formula	functional	remark	electron barrier from the first layer into the second [eV]
SrZr0.75Hf0.25O3/YSc0.5Lu0.5O3 on KTaO3(001)	an ML model of a dielectric-dependent hybrid with spin–orbit coupling	this method failed a lab check	1.47
CaSnO3/Ba0.5Pb0.5SnO3 on Ba0.5Pb0.5TiO3(001)	an ML model of a dielectric-dependent hybrid with spin–orbit coupling	this method failed a lab check	-0.95